Properties predicted by machine learning (not simulated directly).

crystal	space group	system	functional	remark	transition level above valence band (+1/0) [eV]
Al2GeSe	#122	Ti_Al	ML-r2SCAN with HSE06 band edges	further charges may be stable	0.64
Cs2SnGe3O9	#176	N_O	ML-r2SCAN with HSE06 band edges	further charges may be stable	0.99
Ca5Si2N6	C2/m	C on N's site	ML-r2SCAN with HSE06 band edges	further charges may be stable	0.19
La3CuSnS7	P63	Sn on Cu's site	ML-r2SCAN with HSE06 band edges	further charges may be stable	2.08
MgZn2O3	#44	Sc_Mg	ML-r2SCAN with HSE06 band edges	further charges may be stable	3.17
B4C	#166	Si_C	ML-HSE06	further charges may be stable	0.66
As2(SO4)3	P21/c	interstitial H	ML-r2SCAN with HSE06 band edges	further charges may be stable	3.32
Ca4Zr3Cd2Ge3O18	C2221	Zr on Ca's site	ML-r2SCAN with HSE06 band edges	further charges may be stable	4.35
ErBi2O4Cl	P4/mmm	Co on Er's site	ML-r2SCAN with HSE06 band edges	further charges may be stable; 4f levels left out	0.44
ordered Sr0.5Ca0.5O	#166	Cl_O	ML-r2SCAN with HSE06 band edges	further charges may be stable	5.05
BAs	#169	As_i	ML-r2SCAN with HSE06 band edges	further charges may be stable	0.46
ordered Al4GaAs5.5P0.5	#44	As_i	ML-r2SCAN with HSE06 band edges	further charges may be stable	0.73